Rough figures, taken from calculations and perturbed at random

approximate HSE06 run on monoclinic HfO2, Sc_Hf-Cu_i complex finished: E_B (neutral) = 5.09 eV